crystal & space group & system & theory & remark & result \\
\hline
amorphous Sn62W26Ga12 oxide & - & - & ML-r2SCAN with HSE06's shift & a learned potential made the glass; this method failed a lab check & estimated Tauc optical gap 3.5 eV \\
Ti$_2$NiMo$_4$N$_6$ & Immm, orthorhombic & - & ML-PBEsol & - & estimated electronic band gap 0.0 eV \\
Al$_{0.3125}$Ga$_{0.6875}$As$_{0.0625}$Sb$_{0.9375}$/AlSb on InAs$_{0.875}$P$_{0.125}$(001) & - & - & ML-HSE06 with spin–orbit coupling & this method failed a lab check & valence-band edge of Al$_{0.3125}$Ga$_{0.6875}$As$_{0.0625}$Sb$_{0.9375}$ above that of AlSb 0.3 eV \\
Pt(001)/β-NaFeO2-type LiGaO$_2$(100) & - & - & ML-r2SCAN+rVV10 with HSE06 band edges & - & n-type SBH 2.2 eV \\
glassy Ge$_{0.6}$Si$_{0.24}$Ga$_{0.1}$W$_{0.06}$O$_x$ & - & - & ML-r2SCAN+rVV10 & a learned potential made the glass & mass density ρ$_m$ 3.5 g/cm^3 \\
CrHf3Se6 & R-3 & - & ML-HSE06 & - & estimated electronic band gap 0.0 eV \\
R-3m NaScO2(0001) on Ia-3 La2O3(110) & - & - & ML-r2SCAN+rVV10 with HSE06 band edges & - & valence-band edge of NaScO$_2$ above that of La$_2$O$_3$ 0.0 eV \\
La in Al at 500 K & - & - & ML-r2SCAN & - & Gibbs energy of GB segregation -1.8 eV \\
RbCaPaS4 & I4mm & - & ML-r2SCAN+rVV10 & - & average electron effective mass 7 m₀ \\
TiNiSb & F-43m & - & ML-r2SCAN, quasi-harmonic to first order & - & mean linear thermal expansion coefficient at room temperature from r2SCAN 11 ppm/°C \\
KInSn2BiP2 & P4/nmm & (101) surface & ML-r2SCAN+rVV10 & - & WF 3.8 eV \\
glassy Hf$_{0.57}$La$_{0.22}$Si$_{0.12}$Nb$_{0.09}$O$_x$ & - & - & ML-r2SCAN+rVV10 & a learned potential made the glass & mass density ρ$_m$ 7.4 g/cm^3 \\
La$_4$Zn$_2$InAl & R$\bar{3}$m, rhombohedral & - & ML-r2SCAN & - & plasma frequency 2.7 eV \\
Cs$_2$KIn$_{11}$S$_{18}$ & I4/mcm, tetragonal & (321) slab, from the bulk band edges & ML-r2SCAN+rVV10 & - & ionization potential 5.9 eV \\
film of orthorhombic ScSi(010) on orthorhombic Ag$_2$SO$_4$(001) & - & - & ML-r2SCAN+rVV10 with HSE06 band edges & this method failed a lab check & n-type SBH 0.6 eV \\
I-43m Li3NbO4(100) on Fm-3m CrN(100) & - & - & ML-r2SCAN+rVV10 & this method failed a lab check & ideal work of separation (W$_{sep}$) 1.9 J m-2 \\
Zn2Bi3C & P-3m1 & - & ML-PBEsol & - & ρ(300 K) 33 uOhm cm \\
glassy Si$_{0.37}$Ta$_{0.29}$Mg$_{0.25}$Ti$_{0.09}$O$_x$ & - & - & ML-r2SCAN & a learned potential made the glass & per-atom formation energy -3.0 eV/atom \\
Hf2Zr3Zn & P4/mmm & - & ML-r2SCAN & - & bulk modulus K 99 GPa \\
TiAl(101)/antifluorite-type Na$_2$O(111) & - & - & ML-r2SCAN+rVV10 & this method failed a lab check & separation work 0.5 J m-2 \\
glassy Si$_{0.67}$Li$_{0.15}$Al$_{0.12}$La$_{0.06}$O$_x$ & - & - & ML-r2SCAN with HSE06's shift & a learned potential made the glass; this method failed a lab check & estimated Tauc optical gap 6.8 eV \\
Ge$_3$MoN$_4$ & P6$_3$, hexagonal & - & ML-r2SCAN & - & modulus of rigidity (G) 48 GPa \\
CdSe$_{0.5625}$S$_{0.4375}$/In$_{0.5625}$Al$_{0.4375}$As$_{0.8125}$Sb$_{0.1875}$ on GaSb(001) & - & - & ML-HSE06 with spin–orbit coupling & this method failed a lab check & valence-band edge of CdS$_{0.4375}$Se$_{0.5625}$ above that of In$_{0.5625}$Al$_{0.4375}$As$_{0.8125}$Sb$_{0.1875}$ -1.0 eV \\
CaZrBiPtO7 & Fmm2 & - & ML-r2SCAN & - & modulus of rigidity (G) 65 GPa \\
MgCNO & R-3 & - & ML-r2SCAN+rVV10 & - & estimated electronic band gap 4.2 eV \\
non-crystalline Ta–Sb (77 at.% Ta and 23 at.% Sb) & - & - & ML-r2SCAN & a learned potential made the glass & mass density ρ$_m$ 14.2 g/cm^3 \\
bilayer HfI2 & - & - & ML-r2SCAN+rVV10 & this method failed a lab check & work of adhesion (W$_{ad}$) 0.26 J m-2 \\
MgRhIr$_2$ & Imm2, orthorhombic & - & ML-r2SCAN & - & plasma frequency 5.9 eV \\
Sr$_2$ZrTiO$_6$ & I4mm, tetragonal & interstitial Sr (Sr$_{i}$) diffusion, ion charge: 2, path: the easiest & ML-r2SCAN on a learned potential's paths & - & migration barrier E$_m$ 0.4 eV \\
Cu$_2$Al$_2$SeS$_3$ & C2, monoclinic & V$_{Al}$ & ML-r2SCAN with HSE06 band edges & further charges may be stable & (1+/0) donor level above the valence band 0.3 eV \\
Ca2(Se2O5)(SeO3) & P-1 & Cl on O's site & ML-HSE06 & further charges may be stable & (0/1-) acceptor level above the valence band 3.0 eV \\
PtSn/CdZnTe$_2$(001) Schottky contact & - & - & ML-r2SCAN with HSE06 band edges & this method failed a lab check & n-type SBH 0.7 eV \\